formula, space group, system, method, surface energy [J/m²]
Na2NiGa2, R-3m, (10-11) surface, ML-r²SCAN, 0.5
Cs₂MoO₄(100), No. 12, -, ML-r²SCAN+rVV10, 0.3
Na₅Li₅Lu₁₀O₁₉(011̄2), No. 146, -, ML-r²SCAN, 0.9
Zr₁₈Fe₁₀Ge₁₄B₃₃Au₃(112̄3), No. 189, -, ML-r²SCAN, 2.0
ZnCd₃Sb₂P₆(11̄1), No. 1, -, ML-r²SCAN+rVV10, 0.7
Ti₉Hf₁₁O₃₀(100), No. 1, -, ML-r²SCAN, 1.4
HoMnFeGaC(100), No. 12, -, ML-r²SCAN, 1.9
ZrAgAl, Cmcm, (311) surface, ML-r²SCAN, 1.6
Al₂ZrO₅(131), No. 63, -, ML-r²SCAN, 1.1
Cd2BeS3, Imm2, (130) surface, ML-r²SCAN+rVV10, 0.6
NdRuSi₂(021), No. 4, -, ML-r²SCAN, 1.5
ScPtSi, Pnma, (210) surface, ML-GGA-PBEsol, 1.7
spinel PbFe₂O₄(111), -, -, ML-r²SCAN, 0.6
FeB, Cmcm, (100) surface, ML-GGA-PBEsol, 3.3
In2NiHfO6, P21/c, (111) surface, ML-r²SCAN+U, 1.3
CaIn₃(112̄2), No. 194, -, ML-r²SCAN, 0.6
LiC6, P-6m2, (11-26) surface, ML-r²SCAN, 1.5
I₃HC₂O(101̄3), No. 164, -, ML-r²SCAN, 0.0
Y2CuPt3, P63/mmc, (11-22) surface, ML-r²SCAN, 1.5
TiV₂(213̄0), No. 194, -, ML-GGA-PBEsol, 2.5
InAs₃Pd₂Se₈(123̄), No. 1, -, ML-r²SCAN+rVV10, 0.4
Tl₂SnCl₆(112̄0), No. 146, -, ML-r²SCAN+rVV10, 0.2
BaCaF₄(310), No. 36, -, ML-r²SCAN, 0.5
Ba₂PdSn₆(104), No. 38, -, ML-r²SCAN, 0.6
CaPdAs2, Cmcm, (100) surface, ML-r²SCAN, 0.7
CsRu₂O₆(0001), No. 162, -, ML-r²SCAN+rVV10, 0.3
Ba₁₂Ge₇Pb₃O₁₄(001), No. 88, -, ML-r²SCAN, 0.6
SrAu₂Bi₂(123̄0), No. 147, -, ML-r²SCAN, 0.5
Sr₃P₂(116), No. 122, -, ML-r²SCAN+rVV10, 0.8
Ta48InSi15, P1, (001) surface, ML-r²SCAN, 2.7
In4Te2S, R-3m, (10-17) surface, ML-r²SCAN+D4, 0.3
Ta₁₁USi₂₄(100), No. 5, -, ML-r²SCAN, 2.2